Output of a DFT surrogate for known or invented materials (not simulated directly):

With ML-r2SCAN with HSE06 band edges, we obtain for Be on W's site in Ba2BeWO6 (I4/m) (in the growth that favours it most) (remark: further charges may be stable) a defect formation energy at mid-gap of 2.9 eV.
Calculations on a Sc dopant on an In site in orthorhombic ordered In₀.₅Ga₀.₂₅Al₀.₂₅As (P222₁, #17) with ML-DD-RSH-CAM (remark: further charges may be stable) yield an acceptor ionization energy (0/-1) of 1.6 eV.
Calculations on the interface of In₀.₁₈₇₅Al₀.₇₅Ga₀.₀₆₂₅As₀.₉₃₇₅P₀.₀₆₂₅ with Al₀.₁₈₇₅Ga₀.₈₁₂₅As on In₀.₉₆₂₅Ga₀.₀₃₇₅P(110) with ML-HSE06 with spin–orbit coupling (remark: this method failed a lab check) yield a hole barrier from the first layer into the second layer of -0.4 eV.
With ML-rev-vdW-DF2, we obtain for triclinic AgAsS₄ (P1̄, #2) a formation energy from the elements of 0.0 eV atom⁻¹.
Calculations on α-Ga₂O₃(0001) covered by TaPt₃ with ML-r2SCAN with HSE06 band edges (remark: this method failed a lab check) yield a ΦBn of 0.9 eV.
Calculations on an O interstitial in hexagonal Zr₃Mg₂O₈ (P6₃mc, #186) with ML-HSE06 (remark: further charges may be stable) yield a (+1/0) defect level above the top of the valence band of 1.3 eV.
Calculations on the (010) surface of BiHCrO4 (P21/c) (from the bulk band edges) with ML-HSE06 yield an ionisation energy of 6.9 eV.
Calculations on the amorphous HfO₂/crystalline W₃ScN₄ interface, with 4.5 O/nm² at the interface with ML-r²SCAN (remark: a learned potential made the glass; this method failed a lab check) yield an effective work function (EWF) of 4.5 eV.
Calculations on C2/c YNbO4(22-1) on Fd-3m Ge(111) with ML-r2SCAN+rVV10 with HSE06 band edges yield a hole barrier from the film into the substrate of -4.2 eV.
With ML-r²SCAN, we obtain for NaCaAlH6 (F-43m) a me* of 0.4 m_e.
Calculations on Hg on Sr's site in SrCN2 (R-3m) with ML-HSE06 (remark: further charges may be stable) yield an acceptor ionization energy (0/-1) of 3.1 eV.
Calculations on monoclinic SnSr₄S₅ (C2/m, #12) with ML-r²SCAN yield an ε∞ (r2SCAN) of 5.3.
Calculations on rhombohedral LaHCl (R3̄m, #166) with ML-r2SCAN+rVV10 yield a plasma frequency of 1.4 eV.
With ML-r²SCAN, we obtain for cubic Co₁₇N₈ (Fm3̄m, #225) a shear elastic modulus of 97 GPa.
Calculations on SrTiO3/SrSn0.5Ti0.5O3 on PbHf0.75Ti0.25O3(001) with an ML model of a dielectric-dependent hybrid with spin–orbit coupling (remark: this method failed a lab check) yield a hole barrier from the first layer into the second layer of 0.7 eV.
With ML-r²SCAN, we obtain for monoclinic In₂MnIO₈ (Cm, #8) (300 K) an isotope-pure lattice thermal conductivity (LTC) of 7 W/(m·K).